Properties predicted by machine learning.

Ta3Cu3GeC2O6 [Cmmm, No. 65] was studied in ML-r2SCAN, where its daylight transmittance of a 10 nm film equals 48.5 %.

Within ML-r2SCAN, ordered Ba0.5Sr0.5VO4 [C2/m, No. 12] is found to have an electron density-of-states effective mass of 5.5 m₀.

Within ML-r2SCAN, Y8PdIn7O24 [P-1, No. 2] is found to have a highest polar LO phonon frequency of 659 cm^-1.

Within ML-r2SCAN, ZnNbF6 [Cmmm, No. 65] is found to have an elastic modulus of 72 GPa.

Ti2PtZn3 [Fmmm, No. 69] was studied in ML-r2SCAN, where its DOS at the Fermi level equals 0.436 per eV per atom.

Ag5HgSn2 [P-4m2, No. 115] was studied in ML-r2SCAN+rVV10, where its crystal density equals 10.4 g/cm³.

Hf4Cr5Ga2B5 [Cmmm, No. 65] was studied in ML-r2SCAN, where its λ × ρ0 equals 31.8 ×10⁻¹⁶ Ω m².

Within ML-r2SCAN, La5Si2B8 [P4/mbm, No. 127] is found to have a λ × ρ0 of 32.5 ×10⁻¹⁶ Ω m².